Properties predicted by machine learning (not simulated directly):

- Tl in Rh at 600 K: ML-DFT-r2SCAN free energy of segregation to grain boundaries -0.81 eV
- As in Al at 800 K: ML-DFT-r2SCAN free energy of segregation to grain boundaries -0.46 eV
- Mn in Co at 750 K: ML-DFT-r2SCAN free energy of segregation to grain boundaries -0.25 eV
- ruthenium containing dissolved lead at 550 kelvin: ML-DFT-r2SCAN free energy of segregation to grain boundaries -1.02 eV
- Sc in Mo at 600 K: ML-DFT-r2SCAN free energy of segregation to grain boundaries -0.52 eV
- copper containing dissolved tin at 400 kelvin: ML-DFT-r2SCAN free energy of segregation to grain boundaries -0.63 eV
- cobalt containing dissolved iodine at 600 kelvin: ML-DFT-r2SCAN free energy of segregation to grain boundaries -1.27 eV
- Na in Ti at 450 K: ML-DFT-r2SCAN free energy of segregation to grain boundaries -0.29 eV
- cobalt containing dissolved carbon at 700 kelvin: ML-DFT-r2SCAN free energy of segregation to grain boundaries -0.66 eV
- O in Rh at 700 K: ML-DFT-r2SCAN free energy of segregation to grain boundaries -1.15 eV
- aluminum containing dissolved iodine at 750 kelvin: ML-DFT-r2SCAN free energy of segregation to grain boundaries -1.77 eV
- aluminum containing dissolved calcium at 700 kelvin: ML-DFT-r2SCAN free energy of segregation to grain boundaries -1.07 eV
- palladium containing dissolved gold at 500 kelvin: ML-DFT-r2SCAN free energy of segregation to grain boundaries -0.17 eV
- copper containing dissolved rhenium at 900 kelvin: ML-DFT-r2SCAN free energy of segregation to grain boundaries -0.26 eV
- copper containing dissolved lithium at 500 kelvin: ML-DFT-r2SCAN free energy of segregation to grain boundaries -0.25 eV
- nickel containing dissolved fluorine at 800 kelvin: ML-DFT-r2SCAN free energy of segregation to grain boundaries -1.42 eV